Rough figures, taken from calculations and perturbed at random

Q: What does approximate HSE give for the arsenic–oxygen complex (AsSi–OC) in 4H-SiC?
A: The binding energy (positive if they attract) (As_Si(+1) + O_C(+2) → As_Si–O_C(+3)) is -1.41 eV.

Task: estimate the approximate HSE result for the carbon–sulfur complex (CGe–SGe) in Ge.
Answer: binding energy (positive if they attract) (C_Ge(0) + S_Ge(+1) → C_Ge–S_Ge(+1)) 0.85 eV

Task: estimate the approximate HSE result for the fluorine–vacancy complex (FO–VO) in monoclinic HfO2.
Answer: binding energy (positive if they attract) (F_O(+1) + v_O(+2) → F_O–v_O(+3)) -0.23 eV

Task: estimate the approximate HSE result for the tungsten–yttrium complex (WHf–YZr) in ordered Hf0.5Zr0.5O2 (space group Pc, #7) (ordered alloy).
Answer: transition level above valence band (-1/-2) 4.53 eV

Task: estimate the approximate HSE result for the calcium–germanium complex (CaY–GeY) in cubic Y2O3 (space group Ia-3, #206).
Answer: transition level above valence band (+1/0) 0.68 eV

Q: What does approximate HSE give for Mg on In's site next to a vacancy of In in bixbyite In2O3 (space group Ia-3)?
A: The binding energy (positive if they attract) (between neutral defects) is 1.59 eV.

Q: What does approximate HSE give for a copper interstitial defect (Cu_i) in sapphire (Al2O3)?
A: The transition level above valence band (+2/+1) is 2.5 eV.

Task: estimate the approximate HSE result for the gallium–hafnium complex (GaAl–HfAl) in AlN.
Answer: transition level above valence band (+1/0) 5.17 eV